# Surrogate-model predictions

Formula  Symmetry  Case  Method  Remark  Result
Sn8In15Cd8PdAs32(101) surface  I-4, #82  -  ML-r2SCAN+rVV10  -  specific surface energy 0.8 J/m²
Si0.09375Ge0.90625/GaAs heterostructure (substrate: GaAs(001))  -  -  ML-HSE06+SOC  this method failed a lab check  valence band step from GaAs to Si0.09375Ge0.90625 0.5 eV
Cd0.4375Mg0.5625S0.4375Te0.5625/In0.625Ga0.375As0.9375P0.0625 heterostructure (substrate: InP(001))  -  -  ML-HSE06+SOC  this method failed a lab check  conduction band step from Cd0.4375Mg0.5625S0.4375Te0.5625 to In0.625Ga0.375As0.9375P0.0625 -0.9 eV
glassy (Sn0.72Hf0.28)O2  -  -  ML-r2SCAN+rVV10  a learned potential made the glass  formation energy -2.3 eV/atom
melt-quenched amorphous Zr-Fe-Hf-Ti (27 at.% Fe, 18 at.% Hf and 8 at.% Ti, balance Zr)  -  -  ML-r2SCAN  a learned potential made the glass  density (d) 8.1 g/cm3
Zr5Pb3Te  P63/mcm  (11-22) surface  ML-r2SCAN  -  work function Φ 3.8 eV
K4Li5B3O9  C2/c, #15  -  ML-r2SCAN  -  ε∞ 2.5
ZrW4Se8  F-43m  -  ML-r2SCAN+rVV10  -  predicted energy gap 0.9 eV
1L MoS2 supported on TiSe2  -  -  ML-r2SCAN+rVV10  -  unrelaxed W_sep 0.3 J/m²
Pd3K4Cs2C6(131) surface  C2/m, #12  -  ML-r2SCAN  -  specific surface energy 0.3 J/m²
C9H10ClNO2  P-3, #147  -  ML-r2SCAN  without LO-TO splitting  ω_max(Γ) 3287 cm⁻¹
AgGaP2S6  C2  -  ML-r2SCAN+rVV10 and PBEsol+U  -  static dielectric constant ε0 13